Estimated by a model fitted to DFT

When fcc Au (110) grown on hexagonal LaGa2 (10-12) is calculated with ML-estimated r2SCAN+rVV10, the interface separation energy is 2.94 J/m2.
We ran ML-estimated r2SCAN+rVV10 on orthorhombic Pd3B (001) grown on C49 ZrSi2 (001) and found that its interface separation energy is 3.2 J/m2.